Machine-learning estimates (not calculations):

an ML model of a dielectric-dependent hybrid + SOC run on Sr0.5Pb0.5ZrO3/PbZr0.5Ti0.5O3 interface, strained to AgNbO3 (001) (remark: this method failed a lab check) finished: valence band lineup (Sr0.5Pb0.5ZrO3 measured from PbZr0.5Ti0.5O3) = 0.07 eV
an ML model of a dielectric-dependent hybrid + SOC run on BaTiO3/BaZr0.5Ti0.5O3 on LaScO3(001) (remark: this method failed a lab check) finished: valence band lineup (BaTiO3 measured from BaZr0.5Ti0.5O3) = 0.44 eV
an ML model of a dielectric-dependent hybrid + SOC run on β-Al0.75Ga1.25O3/β-In0.25Ga1.75O3 on β-Al0.75Ga1.25O3(001) (remark: this method failed a lab check) finished: valence band lineup (β-Al0.75Ga1.25O3 measured from β-In0.25Ga1.75O3) = -0.12 eV
an ML model of a dielectric-dependent hybrid + SOC run on NaNbO3/La0.5Y0.5LuO3 on Ba0.5Sr0.5Zr0.75Sn0.25O3(001) (remark: this method failed a lab check) finished: valence band lineup (NaNbO3 measured from La0.5Y0.5LuO3) = -0.05 eV
an ML model of a dielectric-dependent hybrid + SOC run on Sr0.5Pb0.5Zr0.25Ti0.75O3/LaAlO3 on LaAl0.75Sc0.25O3(001) (remark: this method failed a lab check) finished: valence band lineup (Sr0.5Pb0.5Zr0.25Ti0.75O3 measured from LaAlO3) = 1.14 eV
an ML model of a dielectric-dependent hybrid + SOC run on β-(Al0.625Ga0.375)2O3/β-(Al0.375Ga0.625)2O3 interface, strained to β-AlGaO3 (001) (remark: this method failed a lab check) finished: valence band lineup (β-Al1.25Ga0.75O3 measured from β-Al0.75Ga1.25O3) = -0.14 eV
an ML model of a dielectric-dependent hybrid + SOC run on PbSn0.5Ti0.5O3/Ba0.5Sr0.5Hf0.75Ti0.25O3 on AgNbO3(001) (remark: this method failed a lab check) finished: valence band lineup (PbSn0.5Ti0.5O3 measured from Ba0.5Sr0.5Hf0.75Ti0.25O3) = 1.08 eV
an ML model of a dielectric-dependent hybrid + SOC run on β-(Al0.625Ga0.375)2O3/β-(Al0.25Ga0.75)2O3 interface, strained to β-Ga2O3 (001) (remark: this method failed a lab check) finished: valence band lineup (β-Al1.25Ga0.75O3 measured from β-Al0.5Ga1.5O3) = -0.20 eV